These calculated values have been blurred a little, so none is exact

Q: What does approximate HSE give for interstitial N next to interstitial N in 4H-SiC in P63mc (remark: the host may rearrange around N_i–N_i(+2))?
A: The (+2/0) charge transition level below the CBM is 1.59 eV.

Q: What does approximate HSE give for Pt_Si in silicon?
A: The (0/-1) charge transition level below the CBM is -0.02 eV.

Q: What does approximate HSE give for Al on Y's site next to a vacancy of O in cubic Y2O3 in Ia-3?
A: The (+2/+1) charge transition level below the CBM is 2.03 eV.

Task: estimate the approximate HSE result for the Cl_O–Li_Ga center in monoclinic gallia (remark: the host may rearrange around Cl_O–Li_Ga(+2)).
Answer: (+2/+1) charge transition level below the CBM 3.3 eV

Task: estimate the approximate HSE result for Li on Mg's site next to a vacancy of Mg in MgO in Fm-3m.
Answer: (0/-1) charge transition level below the CBM 5.02 eV

Q: What does approximate HSE give for the Zr_Hf–Vac_Hf center in baddeleyite-type hafnium dioxide (remark: the host may rearrange around Zr_Hf–v_Hf(-1); Zr_Hf–v_Hf(-4) may not be converged)?
A: The (-1/-4) charge transition level below the CBM is 3.62 eV.